formula	symmetry	case	theory	remark	result
monolayer h-BN on RuO2(110)	-	-	ML-r2SCAN+rVV10	-	unrelaxed work of separation W<sub>sep</sub> 0.42 J/m2
amorphous Hf45S33Te12Se10	-	-	ML-r2SCAN with HSE06's shift	a learned potential made the glass; this method failed a lab check	predicted Tauc gap 2.42 eV
ZnTe<sub>0.125</sub>Se<sub>0.875</sub>/Al<sub>0.9375</sub>In<sub>0.0625</sub>As heterojunction, coherently strained to (110)-oriented GaAs	-	-	ML-HSE06 + SOC	this method failed a lab check	ΔE<sub>v</sub> (first layer relative to the second layer) -0.30 eV
Au<sub>5</sub>Sn contact to H-terminated diamond(111)	-	-	ML-DFT (r2SCAN)	-	interfacial energy γ -0.70 J/m2
Sc<sub>3</sub>RhB<sub>7</sub> (1 0 0)	Cmcm, #63	-	ML-r2SCAN+rVV10	-	E<sub>vac</sub> − E<sub>F</sub> 4.23 eV
HfTaRu<sub>2</sub> (1 0 0)	Fm-3m, #225	-	ML-RPBE	-	RPBE adsorption energy of O -2.00 eV
LiGaSe2	I-42d	(110) surface	ML-r2SCAN+rVV10	-	specific surface energy 0.56 J/m2
Si<sub>3</sub>TcNi<sub>10</sub>O<sub>21</sub>	Pna2<sub>1</sub>, #33	-	ML-r2SCAN+U	-	effective mass (holes) 9.1 mₑ